Surrogate-model predictions

I4/mcm CuAl2(211) on Fm-3m Pt(100)
functional: ML-predicted r²SCAN+rVV10
W_sep: 5.4 J/m²

film of cubic Rb2PbCl6 (110) on orthorhombic Gd3NbO7 (100)
functional: ML-predicted r²SCAN+rVV10
W_sep: 1.69 J/m²

I-42d CdSnAs2(110) on P63mc CdSe(11-20)
functional: ML-predicted r²SCAN+rVV10
W_sep: 0.47 J/m²

film of hexagonal Nb5N6 (0001) on tetragonal PdHg (110)
functional: ML-predicted r²SCAN+rVV10
W_sep: 2.42 J/m²

LaGaO3 (100) with a Zr (0001) overlayer
functional: ML-predicted r²SCAN+rVV10
remark: this method failed a lab check: a work of adhesion's change between two substrates
W_sep: 3.22 J/m²

film of fcc Al (111) on trigonal SiO2 (10-11)
functional: ML-predicted r²SCAN+rVV10
remark: this method failed a lab check: work of separation
W_sep: 2.07 J/m²

Sr-terminated SrVO3 (001) with a RuAl (110) overlayer
functional: ML-predicted r²SCAN+rVV10
remark: this method has passed no lab check, and failed one on pairs that react
W_sep: 1.05 J/m²

film of marcasite-type NiSb2 (010) on rhombohedral SrSn2As2 (0001)
functional: ML-predicted r²SCAN+rVV10
W_sep: 0.56 J/m²

film of cubic GaAs (100) on tetragonal Sr2ZnN2 (001)
functional: ML-predicted r²SCAN+rVV10
W_sep: 1.45 J/m²

film of rhombohedral Bi (0001) on orthorhombic NiGe (101)
functional: ML-predicted r²SCAN+rVV10
W_sep: 1.13 J/m²

film of cubic LaRu2 (111) on cubic InSb (111)A
functional: ML-predicted r²SCAN+rVV10
remark: this method failed a lab check: work of separation
W_sep: 2.23 J/m²

film of monoclinic NbSb2 (20-1) on L12 VRh3 (110)
functional: ML-predicted r²SCAN+rVV10
W_sep: 3.32 J/m²